Formula	Symmetry	System	Method	Result
single-layer WS2/Td-MoTe2	-	-	ML-r2SCAN+rVV10	unrelaxed interfacial cleavage energy 0.26 J m⁻²
HfPdAg	Cmcm	(011) surface	ML-r²SCAN	E_vac − E_F 4.04 eV
F7NaY2	R-3m, No. 166	-	ML-r²SCAN	predicted band-gap energy 7.67 eV
zinc thiogallate (ZnGa2S4)	C2/c, No. 15	-	ML-HSE06	predicted band-gap energy 2.99 eV